# Surrogate-model predictions for materials that may not exist (not first-principles results)

When P on S's site in NdSI (space group Pca21) is calculated with ML-r2SCAN+rVV10, against HSE06's band edges (remark: 4f levels left out), the depth of the defect's deepest level from the nearer band edge is 1.2 eV.
When interstitial Au in monoclinic TiY2S5 (space group C2/c) is calculated with ML-r2SCAN, against HSE06's band edges, the depth of the defect's deepest level from the nearer band edge is 0.35 eV.
We ran ML-r2SCAN, against HSE06's band edges on Hf-site Nb in triclinic Hf3CeO8 (space group P1) and found that its depth of the defect's deepest level from the nearer band edge is 0.9 eV.
We ran ML-r2SCAN, against HSE06's band edges on a vacancy on the Li sublattice in beta-AlLiO2 and found that its depth of the defect's deepest level from the nearer band edge is 2.0 eV.